Estimates for ideal, clean interfaces

ML-estimated r²SCAN+rVV10 run on Tm(0001) (P6₃/mmc) with a Ti₂N(111) (P4₂/mnm) overlayer finished: W_sep = 3.24 J/m^2
ML-estimated r²SCAN+rVV10 run on Tl(0001) on LaPO4(010) (monazite structure) (remark: this method failed a lab check: a work of adhesion's change between two substrates) finished: W_sep = 0.39 J/m^2
ML-estimated r²SCAN+rVV10 run on SrGa₂Te₄(110) (Cccm) with a SrNiF₆(11-20) (R-3m) overlayer finished: W_sep = 1.07 J/m^2
ML-estimated r²SCAN+rVV10 run on Fm-3m TiN(100) on F-43m NiMnSb(100) finished: W_sep = 2.95 J/m^2
ML-estimated r²SCAN+rVV10 run on TaN(11−20) (ε-TaN structure) with an AgMg(110) overlayer (remark: this method has passed no lab check, and failed one on pairs that react) finished: W_sep = 1.65 J/m^2
ML-estimated r²SCAN+rVV10 run on HfO₂(−111) (baddeleyite structure) with a Li(110) overlayer (remark: this method failed a lab check: a work of adhesion's change between two substrates) finished: W_sep = 1.27 J/m^2
ML-estimated r²SCAN+rVV10 run on Pm-3m NbO(100) on Fd-3m CoCr2O4(100) (remark: this method failed a lab check: work of separation) finished: W_sep = 3.5 J/m^2
ML-estimated r²SCAN+rVV10 run on Hf(0001) on Ti-ended Ti5Si3(0001) (Mn5Si3 structure) (remark: this method has passed no lab check, and failed one on pairs that react) finished: W_sep = 3.3 J/m^2
ML-estimated r²SCAN+rVV10 run on Sr₃SiO₅(110) (P4/ncc) with a PrHg(111) (Pm-3m) overlayer (remark: this method failed a lab check: work of separation) finished: W_sep = 1.59 J/m^2
ML-estimated r²SCAN+rVV10 run on Fm-3m AcH2(110) on Pm-3m SrMg(110) finished: W_sep = 1.2 J/m^2
ML-estimated r²SCAN+rVV10 run on RbErS₂(0001) (R-3m) with an Y₂C(0001) (R-3m) overlayer (remark: this method failed a lab check: work of separation) finished: W_sep = 0.2 J/m^2
ML-estimated r²SCAN+rVV10 run on P63/mmc Ta2AlC(0001) on R-3m CaUO4(01-12) (remark: this method failed a lab check: work of separation) finished: W_sep = 3.2 J/m^2